Estimated by a model fitted to DFT

P-31c Ti3O(0001) on P63/mmc NbSe2(0001)
functional: ML-r2SCAN+rVV10
ideal work of separation (W_sep): 3.09 J m-2

film of orthorhombic YGe3(010) on body-centered cubic Mo(100)
functional: ML-r2SCAN+rVV10
ideal work of separation (W_sep): 4.19 J m-2

film of full-Heusler Co2FeAl(110) on orthorhombic CaAg(001)
functional: ML-r2SCAN+rVV10
ideal work of separation (W_sep): 2.36 J m-2

Im-3m Fe(100) on P-3m1 PtSe2(0001)
functional: ML-r2SCAN+rVV10
ideal work of separation (W_sep): 1.83 J m-2

Pm-3n Mo3Si(100) on Fm-3m Au(110)
functional: ML-r2SCAN+rVV10
ideal work of separation (W_sep): 3.36 J m-2

Hf(0001) on top of Ca-terminated orthorhombic perovskite-structured CaSnO3(010)
functional: ML-r2SCAN+rVV10
remark: this method failed a lab check: a work of adhesion's change between two substrates
separation work: 1.95 J m-2

film of tetragonal TiAl3(101) on hexagonal C(0001)
functional: ML-r2SCAN+rVV10
ideal work of separation (W_sep): 0.52 J m-2

film of monoclinic Ba2TiO4(10-1) on cuprite Cu2O(110)
functional: ML-r2SCAN+rVV10
ideal work of separation (W_sep): 1.39 J m-2

film of trigonal BaMg2As2(0001) on cubic C(111)
functional: ML-r2SCAN+rVV10
ideal work of separation (W_sep): 1.52 J m-2

film of fcc Cu(100) on cubic Cu3Au(111)
functional: ML-r2SCAN+rVV10
ideal work of separation (W_sep): 3.12 J m-2

film of cubic SiC2N4(100) on cubic Ca3BiN(100)
functional: ML-r2SCAN+rVV10
ideal work of separation (W_sep): 1.02 J m-2

film of tetragonal Ni2B(101) on tetragonal Hf3Ge2(111)
functional: ML-r2SCAN+rVV10
ideal work of separation (W_sep): 4.31 J m-2